# Machine-learning estimates for materials that may not exist

When CaCu₃Ga₂ in Cmmm is calculated with ML-r2SCAN, the plasma frequency is 6.15 eV.

We ran ML-r2SCAN on NiAuGe₂ in P3̄m1 and found that its plasma frequency is 6.48 eV.

When Ti4Ir7Ge6 in Fm-3m is calculated with ML-r2SCAN, the plasma frequency is 1.73 eV.

We ran ML-r2SCAN on MgZr3Co2 in P4/mmm and found that its plasma frequency is 2.70 eV.

We ran ML-r2SCAN on Hf4Zn4Co3Ni3 in C2221 and found that its plasma frequency is 2.36 eV.

We ran ML-r2SCAN on Mg2TiMn3 in Cmmm and found that its plasma frequency is 3.50 eV.

When Mg₃Zn₂SiNi₂Pd in Cm is calculated with ML-r2SCAN, the plasma frequency is 5.06 eV.

When Mg₃RhCu₂ in P4/mmm is calculated with ML-r2SCAN, the plasma frequency is 6.19 eV.

When NbFe₄Cu in F4̄3m is calculated with ML-r2SCAN, the plasma frequency is 3.31 eV.

When ZrRhIrPt in P3̄m1 is calculated with ML-r2SCAN, the plasma frequency is 4.74 eV.

We ran ML-r2SCAN on CaAu₆Al in P4/mmm and found that its plasma frequency is 5.59 eV.

When Hf2MnPd in P4/mmm is calculated with ML-r2SCAN, the plasma frequency is 4.56 eV.